# Estimates from a network trained on simulations for possibly hypothetical materials

## ZrGa2 on 4H-SiC(0001)
ML-r²SCAN with HSE06 band edges results
remark: this method failed a lab check
electron barrier: 1.17 eV

## stack of two HfNBr monolayers
ML-r²SCAN+rVV10 results
remark: this method failed a lab check
work of separation: 0.254 J/m²